Values estimated by a neural network for possibly hypothetical materials (not first-principles results)

According to ML-r²SCAN, a (001)-oriented Pd4Ti3 surface [C2/m] has a work function φ of 4.28 eV.

According to ML-r²SCAN, largely disordered PtOs on amorphous HfO2 (remark: a learned potential made the glass) has an unrelaxed work of adhesion of 1.81 J m⁻².

At the ML-r2SCAN+rVV10 level, CaP7 [P21/c] (temperature: 300) shows a κL (avg., isotopically pure, 300 K, r2SCAN-BTE) of 2.09 W/m·K.

According to ML-r²SCAN, Zn2NiW [Pnma] has an electron-phonon resistivity at 300 K of 29.3 micro-ohm cm.

At the ML-r²SCAN level, YMg2Pt [Cmcm] shows a B0 of 72 GPa.

At the ML-r²SCAN level, the (112) surface of RuGa3 [P42/mnm] shows an E_surf of 1.44 J m⁻².

At the ML-r2SCAN+rVV10 with HSE06 band edges level, 1L h-BN supported on RuAl(110) (remark: this method failed a lab check) shows an n-type SBH of 3.05 eV.

According to ML-r²SCAN, Ti solute in Pd at 700 K has a grain boundary segregation free energy of -0.01 eV.